At the ML-r2SCAN level, Cs₈Cd₄Sn₃PbO₁₆ in P1̄ shows a formation enthalpy of -1.51 eV per atom.
At the ML-HSE06 with spin–orbit coupling level, Cd0.6875Mg0.3125Te/MgS0.125Te0.875 on Cd0.5Mg0.5Te(110) (remark: this method failed a lab check) shows a conduction band offset (MgS₀.₁₂₅Te₀.₈₇₅ relative to Cd₀.₆₈₇₅Mg₀.₃₁₂₅Te) of 0.43 eV.